Machine-learning estimates, not calculations

## 3C-SiC [F-43m], Cl substituting for C paired with a H atom occupying a Si site
ML-predicted HSE06 results
defect-pair binding energy for Cl_C(+1) + H_Si(-1) → Cl_C–H_Si(0): 3.97 eV

## polar orthorhombic HfO2, nearest-neighbor pair of a missing Hf atom and Br at an O site
estimated HSE06 results
binding energy when E_F lies at mid-gap: 2.77 eV

## baddeleyite (ZrO2), B occupying one Zr site and a single Te atom replacing O side by side
ML-estimated HSE06 results
neutral complex dissociation energy: 3.3 eV

## monoclinic Ga2O3, P substituting for O immediately neighbouring an extra K atom between lattice sites
ML-HSE06 results
binding energy for P_O(+3) + K_i(+1) → P_O–K_i(+4): -0.82 eV

## cubic Y2O3, interstitial Cu next to interstitial Mn
surrogate HSE06 results
binding energy evaluated at the conduction band's bottom: 0.29 eV

## alpha-quartz SiO2, Al at a site normally held by Si and one Be atom in an interstitial position on neighbouring sites
ML-estimated HSE06 results
equilibrium binding energy at mid-gap: 2.89 eV

## wurtzite GaN [P63mc], Fe_i interstitial beside phosphorus at a nitrogen site
ML-HSE06 results
energy lowering upon pairing, P_N(0) + Fe_i(+2) → P_N–Fe_i(+2): 0.5 eV

## HfZrO4 [Pc], complex of substitutional Cu on the Zr site and Y on the Hf sublattice at nearest-neighbour separation, an ordered alloy
ML-estimated HSE06 results
binding energy of the pair in charge state -4: -0.24 eV

## theta-Al2O3 [C2/m], In at a site normally held by Al in the first coordination shell of substitutional Li on the Al site
ML-estimated HSE06 results
energy lowering upon pairing, In_Al(0) + Li_Al(0) → In_Al–Li_Al(0): 0.11 eV

## HfSiO4 [I41/amd], Al_Hf-Ge_Hf complex
ML-HSE06 results
binding energy of the neutral pair: 0.25 eV